Machine-learning estimates, not calculations

Q: What does estimated r²SCAN+rVV10 give for P6₃/mmc Mg (101̄0)/Pmmn RuB₂ (110)?
A: The separation work is 2.6 J m⁻².

Task: estimate the estimated r²SCAN+rVV10 result for I4/mmm MoSi₂ (001)/R3m Ga₃PO₇ (112̄0) (remark: this method failed a lab check: work of separation).
Answer: separation work 2.4 J m⁻²